Output of a DFT surrogate for materials that may not exist (not first-principles results).

ML-HSE06 hybrid DFT gives the (01-1) surface of Ba2NiB6O12 (P-1) (from the bulk band edges) an IP of 6.8 eV.
ML-r2SCAN+rVV10 with HSE06 band edges gives interstitial P in Ba$_3$P$_2$ (I$\bar{4}$2d) (Δμ at the growth limit of lowest defect ΔH$_f$) (remark: further charges may be stable) a midgap formation energy of 1.1 eV.
ML-r2SCAN+rVV10 with HSE06 band edges gives cuprous ferrite (01$\bar{1}$2) [R$\bar{3}$m] contacted by nickel disilicide (110) [Fm$\bar{3}$m] (remark: this method failed a lab check) an electron barrier height of 0.8 eV.
ML-r2SCAN meta-GGA gives Zr$_3$HfC$_2$ (P$\bar{6}$m2) (remark: without LO-TO splitting) an ω$_{max}$(Γ) of 565 1/cm.
ML-r2SCAN, quasi-harmonic to first order predicts that MnSiO$_4$ (Pmn2$_1$) has a r²SCAN orientation-averaged coefficient of linear thermal expansion at 300 K of 5 ppm/K.
ML-r2SCAN meta-GGA predicts that Sr$_5$O$_{13}$P$_3$ (P6$_3$/m) (for T = 300 K) has a lattice thermal conductivity without isotope scattering of 1.2 W m⁻¹ K⁻¹.
ML-r2SCAN+rVV10 with HSE06 band edges predicts that argon (111) [Fm$\bar{3}$m] grown on GeAsSe (001) [Pnna] has a valence band offset E$_v$(film) − E$_v$(substrate) of -5.0 eV.
ML-r2SCAN meta-GGA predicts that a film of LuNi on a-ZrO$_2$ (remark: a learned potential made the glass) has an ideal work of separation with unrelaxed surfaces of 3.8 J/m2.
ML-r2SCAN with HSE06 band edges gives Sn vacancy in CsRbPbSnBi2 (P212121) (remark: further charges may be stable) a (-/0) thermodynamic transition level above the valence band edge of 0.8 eV.
ML-r2SCAN+rVV10 gives amorphous Al$_{46.4}$Si$_{2.4}$O$_{4.6}$N$_{46.6}$ (remark: a learned potential made the glass) an elastic modulus of 238 GPa.
ML-r2SCAN+rVV10 gives rhenium (10$\bar{1}$0) [P6$_3$/mmc] on AlInN$_2$ (100) [Pmc2$_1$] [wurtzite (11-20)] (remark: this method failed a lab check) an interfacial work of separation of 3.1 J/m2.
ML-r2SCAN meta-GGA predicts that Sc$_3$N$_2$H$_3$ (R$\bar{3}$m) has a bulk modulus of 144 GPa.
ML-r2SCAN+rVV10 gives Li3Sc3HfSe8 (R-3m) (at 300 K) a lattice thermal conductivity without isotope scattering of 2.2 W m⁻¹ K⁻¹.
ML-r2SCAN+U predicts that ZrNdO$_3$ (Pnma) (for T = 300 K) has a lattice thermal conductivity without isotope scattering of 4 W m⁻¹ K⁻¹.
ML-r2SCAN meta-GGA gives Al$_4$Co$_3$Fe (P4/mmm) a plasma frequency of 3.3 eV.
ML-HSE06 hybrid DFT gives C$_{15}$H$_{12}$ClBO$_5$ (Cm) an estimated bandgap of 3.7 eV.